However they are worded, all statements below give machine-learned estimates of the named method's results, not calculations or measurements. Some random noise has been added.

Using estimated r2SCAN+rVV10, we find that the work of separation after relaxation for the Pb(001)/Sn-ended Zr2SnC(0001) (211 MAX structure) stack with C at 0.91 monolayer coverage between the layers (remark: this method has passed no lab check, and failed one on pairs that react) is 1.10 J/m2.
Method: estimated r2SCAN; property: work of separation (relaxed, with the impurity staying on whichever surface gives the lower energy); structure: the Ag(001)/HfO2(210) (polar orthorhombic hafnia structure) boundary decorated with 1.1e15 atoms/cm² of P (remark: not checked against measurements); value: 0.4 J/m2.
What does estimated r2SCAN+rVV10 give for the relaxed interfacial work of separation of Bi(0001)/MgB-ended aluminium diboride-type MgB2(10-14) with 7.8 B atoms per square nanometre between film and substrate (remark: this method has passed no lab check, and failed one on pairs that react)? 0.47 J/m².
Note on the interface between In(101) and orthorhombic perovskite-type LaGaO3(120) containing F impurities at 8.8e14 cm⁻² (remark: this method failed a lab check: a work of adhesion's change between two substrates): interfacial work of separation with estimated r2SCAN+rVV10 is 1.5 J/m².
Checked the estimated r2SCAN+rVV10 relaxed separation energy per unit area for the Au(111)/rutile-type OsO2(110) stack with S at 1.00 monolayer coverage between the layers (remark: this method has passed no lab check, and failed one on pairs that react) and got 1.2 J/m2.
The estimated r2SCAN result for the work of adhesion (energy per area to part the interface into relaxed surfaces, leaving the impurity where the energy is lower) of an interface holding an amount of C equivalent to 0.44 ML between Ag(111) and B-ended HfB2(0001) (aluminium diboride structure) (remark: not checked against measurements) is 1.0 J/m2.
Checked the estimated r2SCAN+rVV10 relaxed work of adhesion for N-ended TaN(11-21) (ε-TaN structure) coated with Ni(001), with Cr at an areal density of 3.8 nm^-2 at the boundary (remark: this method has passed no lab check, and failed one on pairs that react) and got 3.2 J/m2.
Our estimated r2SCAN+rVV10 estimate of the relaxed work of separation (cost per unit area of detaching the film, with the impurity on the more favourable face) for the Sb(0001)-on-MnP-type NiGe(011) interface carrying 13.3 atoms of Cl per square nanometre (remark: this method has passed no lab check, and failed one on pairs that react) is 1.0 J/m2.
The value we adopt for the estimated r2SCAN work of separation of an overlayer of Ir(111) on wolframite-type MgWO4(010) with 2.2 atoms of N per square nanometre at the buried interface (remark: not checked against measurements) is 0.2 J/m².
Estimated r2SCAN+rVV10 | Ir(001) deposited over 2.3e14 atoms/cm² of S on Nb2C(01-11) (anti-CdI2 structure) (remark: this method has passed no lab check, and failed one on pairs that react) | impurity-modified work of separation | 4.11 J/m²
For the Ag(111)/Ni2Si(210) (Co2Si structure) interface with an amount of O equivalent to 1 ML (remark: this method has passed no lab check, and failed one on pairs that react), the relaxed work of separation (cost per unit area of detaching the film, with the impurity on the more favourable face) at the estimated r2SCAN+rVV10 level of theory is 1.22 J/m2.
The estimated r2SCAN+rVV10 number for the interfacial work of separation (both surfaces relaxed, impurity retained by the one that binds it more strongly) of NiAl(110) on anti-rutile-type Ti2N(110) with 7.9 atoms/nm² of F where the two meet (remark: this method has passed no lab check, and failed one on pairs that react) is 0.6 J/m².
We report the estimated r2SCAN work of separation after relaxation for W(110) on rhombohedral perovskite-type LaAlO3(11-20) with 3.7e14 C atoms per square centimetre where the two meet (remark: not checked against measurements) as about 1.3 J/m2.
Estimated r2SCAN+rVV10 puts the interfacial work of separation for the Fe(110)/BaO-ended cubic perovskite-type BaTiO3(001) junction incorporating P at an areal density of 12.6 nm^-2 (remark: this method failed a lab check: a work of adhesion's change between two substrates) at 0.7 J/m2.
The table lists the estimated r2SCAN+rVV10 interfacial work of separation (both surfaces relaxed, impurity retained by the one that binds it more strongly) for a film of Ru(0001) on B-ended ScB2(11-21) (aluminium diboride structure) with 11.9 atoms of Mg per square nanometre at the interface (remark: this method has passed no lab check, and failed one on pairs that react) as 2.7 J/m2.
The estimated r2SCAN+rVV10 result for the impurity-modified work of separation of the In(101)/Nb-ended aluminium diboride-type NbB2(0001) boundary decorated with 2.7 atoms/nm² of S (remark: this method has passed no lab check, and failed one on pairs that react) is 2.5 J/m2.
With the estimated r2SCAN functional, the relaxed work of separation for the Sn(100)/ε-TaN-type TaN(11-20) interface after the addition of 1.1e15 O atoms per square centimetre (remark: not checked against measurements) works out to 1.11 J/m².
The estimated r2SCAN number for the relaxed separation work of Cu(001) on ZrC(110) (rock salt structure) with 6.4e14 Zr atoms per square centimetre where the two meet (remark: not checked against measurements) is 2.8 J/m².
